Estimates, from a fitted model

Columns: ML-estimated Debye temperature [K]; ML-estimated volume per atom [Å³]; ML-estimated linear thermal expansion coefficient [10⁻⁶/K]; ML-estimated enthalpy of formation ΔH_f [eV per atom]; ML-estimated fusion temperature [K]
lanthanum platinum arsenide LaPtAs3 | 280, 21.0, 12.0, -0.9, 1493
Er-Hf compound ErHf13 | 230, 22.9, 6.8, -0.07, 2227
erbium aluminum oxide ErAlO3 | 600, 10.07, 8.3, -3.8, 2190
LaGa4Si2Ni | 350, 18.07, 13.2, -0.50, 1185
Cs3Si4Au | 170, 34.3, 26.0, -0.26, 1020
Sr2NiTe0.71W0.29O6 | 410, 12.30, 11.2, -2.3, 1908
Li0.88Ta3O0.62Br3.38 | 170, 22.3, 20.7, -1.1, 1166
C2O3 | 280, 12.28, 28.4, -1.0, 343